Machine-learning estimates for known or invented materials (not calculations):

With ML-r2SCAN with HSE06 band edges, we obtain for a ScZn contact on Ge(001) (remark: this method failed a lab check) an electron barrier of 0.28 eV.
Calculations on Ag₂SiSe₂S (Cmc2₁) with ML-r2SCAN+rVV10 yield a hole mass of 1.27 m_e.
With ML-r2SCAN, we obtain for the Fe-Mg compound FeMg₆ (R-3) a shear modulus of 24.7 GPa.
Calculations on the junction between In₀.₁₈₇₅Ga₀.₈₁₂₅P and In₀.₆₂₅Ga₀.₃₇₅As (substrate: InP(001)) with ML-HSE06+SOC (remark: this method failed a lab check) yield a hole barrier from the first layer into the second of -0.15 eV.
Calculations on Hg2SiO4 (Fddd) with ML-HSE06 yield an electronic permittivity of 3.89.
With ML-r2SCAN+rVV10, we obtain for single-layer BiOI contacted by TiS₂ a unrelaxed work of separation of 0.24 J/m².
With ML-r2SCAN, we obtain for CaCu2SnS4 (Iba2) a bulk modulus of 56 GPa.
With an ML model of a dielectric-dependent hybrid+SOC, we obtain for the junction between β-Al₀.₇₅In₀.₂₅GaO₃ and β-Al₁.₂₅In₀.₅Ga₀.₂₅O₃ (substrate: β-Ga₂O₃(001)) (remark: this method failed a lab check) a hole barrier from the first layer into the second of 0.07 eV.